orthorhombic Na3Hf3V4Cr2S14 (space group Cmc21), diffusion of interstitial Hf, path: the easiest / ML-r²SCAN on a learned potential's paths / migration barrier: 1.55 eV
monoclinic Sr2HfTa3Ga3Si4 (space group P2), diffusion of interstitial Ta, path: the easiest / ML-r²SCAN on a learned potential's paths / migration barrier: 0.92 eV
AgMgVO4 (space group Pnma), O migration by the vacancy mechanism, charge: -2, path: the easiest / ML-r²SCAN on a learned potential's paths / migration barrier: 0.75 eV
YMg12Ga3N12 (space group Cc), Mg migration by the vacancy mechanism, charge: 2, path: the easiest / ML-HSE06 on a learned potential's paths / migration barrier: 1.16 eV
Rb2Na3Li17Mg3Te14 (space group C2/c), Mg migration by the vacancy mechanism, charge: 1, path: the easiest / ML-r²SCAN on a learned potential's paths / migration barrier: 1.02 eV
orthorhombic Y3InSe6 (yttrium indium selenide) (space group Pnnm), diffusion of interstitial In, ion charge: 1, path: the easiest / ML-HSE06 on a learned potential's paths / migration barrier: 0.78 eV
orthorhombic Tb-Cd-Pd-Rh compound Tb20Cd5Pd2Rh3 (space group Immm), diffusion of interstitial Rh, path: the easiest / ML-r²SCAN on a learned potential's paths / migration barrier: 0.93 eV
orthorhombic SrPa2O6 (strontium protactinium oxide) (space group Immm), V_Pa migration, ion charge: 3, path: the easiest / ML-HSE06 on a learned potential's paths / migration barrier: 3.11 eV
Ga2PdO4 (space group P4/ncc), O migration by the vacancy mechanism, charge: -2, path: the easiest / ML-r²SCAN on a learned potential's paths / migration barrier: 1.03 eV
Rh3Zn (space group Pm-3n), Rh migration by the vacancy mechanism, path: the easiest / ML-r²SCAN on a learned potential's paths / migration barrier: 1.34 eV
monoclinic Sc2Hf2O3 (scandium hafnium oxide) (space group C2/m), diffusion of interstitial O, path: the easiest / ML-r²SCAN on a learned potential's paths / migration barrier: 1.70 eV
tetragonal Ac2CoFeO6 (actinium cobalt iron oxide) (space group P4/mmm), V_Fe migration, ion charge: 2, path: the easiest / ML-r²SCAN on a learned potential's paths / migration barrier: 2.46 eV
orthorhombic SrCaV2O7 (strontium calcium vanadium oxide) (space group Pnma), Vac_Ca migration, ion charge: 2, path: the easiest / ML-HSE06 on a learned potential's paths / migration barrier: 1.30 eV
rhombohedral Sc2Se3 (scandium selenide) (space group R-3m), diffusion of interstitial Sc, ion charge: 3, path: the easiest / ML-r²SCAN+rVV10 on a learned potential's paths / migration barrier: 1.82 eV
InAl3N4 (space group Cm), In migration by the vacancy mechanism, charge: 3, path: the easiest / ML-r²SCAN on a learned potential's paths / migration barrier: 1.23 eV
antifluorite K2S, diffusion of interstitial K, ion charge: 1, path: the easiest / ML-HSE06 on a learned potential's paths / migration barrier: 0.41 eV
orthorhombic Ba3Sn2O7 (barium tin oxide) (space group Cmcm), V_O migration, ion charge: -2, path: the easiest / ML-HSE06 on a learned potential's paths / migration barrier: 0.58 eV
tetragonal Mg2AlIr5B2 (magnesium aluminum iridium boride) (space group P4/mbm), V_B migration, path: the easiest / ML-r²SCAN on a learned potential's paths / migration barrier: 2.79 eV
orthorhombic AlGe8Sb (space group Pmn21), V_Ge migration, ion charge: 3, path: the easiest / ML-r²SCAN+rVV10 on a learned potential's paths / migration barrier: 0.56 eV
monoclinic HfZr5N3 (hafnium zirconium nitride) (space group C2/m), V_N migration, path: the easiest / ML-r²SCAN on a learned potential's paths / migration barrier: 2.72 eV
MnCo3 (space group I4/mmm), Co migration by the vacancy mechanism, path: the easiest / ML-r²SCAN on a learned potential's paths / migration barrier: 1.16 eV
Zr4GeSi3 (space group P21/m), Si migration by the vacancy mechanism, path: the easiest / ML-r²SCAN on a learned potential's paths / migration barrier: 1.10 eV
trigonal Mg4Ta2O9 (magnesium tantalum oxide) (space group P-3c1), V_Mg migration, ion charge: 2, path: the easiest / ML-HSE06 on a learned potential's paths / migration barrier: 1.17 eV
triclinic MgGe3O7 (space group P-1), V_Mg migration, ion charge: 2, path: the easiest / ML-r²SCAN on a learned potential's paths / migration barrier: 2.45 eV